Estimated by a model fitted to DFT

monoclinic HZO (HfZrO$_4$) (space group Pc, monoclinic), strontium atom occupying a hafnium lattice site adjacent to a tantalum atom occupying a zirconium lattice site, ordered alloy structure | surrogate HSE06 | binding energy of the complex ((Sr$_\text{Hf}$-Ta$_\text{Zr}$)[3-] formed from Sr$_\text{Hf}$[2-] + Ta$_\text{Zr}$[1-], isolated defects minus complex) -0.05 eV